Learned estimates of DFT results.

Calculations on LiZnTa2O6(OH) [Ama2] with ML-HSE06 yield a high-frequency dielectric constant of 3.9.
With ML-r2SCAN, we obtain for SrMg5As4 [P-3m1] a high-frequency dielectric constant of 8.
With ML-r²SCAN and r²SCAN+rVV10, we obtain for Na2ZnSiSe4 [I-42m] a high-frequency dielectric constant of 5.4.
With ML-r2SCAN, we obtain for NaGaO2 [Pna21] a high-frequency dielectric constant ε_∞ (r2SCAN) of 2.9.
Calculations on CaSc2TiO6 [P1] with ML-HSE06 yield a high-frequency dielectric constant of 4.1.
With ML-r2SCAN, we obtain for SrCd2SeS2O12 [Cmcm] a high-frequency dielectric constant of 2.9.
With ML-HSE06, we obtain for Sr7Br2H12 [P-6] a high-frequency dielectric constant of 3.7.
Calculations on ZnFe2(SeO4)4 [P-1] with ML-HSE06 yield a high-frequency dielectric constant of 3.3.
Calculations on Hf2Co2AlSb [I-42d] with ML-r2SCAN yield a high-frequency dielectric constant of 19.
With ML-r²SCANh, we obtain for Ba2SnO4 [Imma] a high-frequency dielectric constant of 3.7.
With ML-r²SCAN and r²SCAN+rVV10, we obtain for CuC6N2H4SCl [Ima2] a high-frequency dielectric constant of 4.6.
With ML-HSE06, we obtain for BaHf4(PO4)6 [R-3] a high-frequency dielectric constant of 2.7.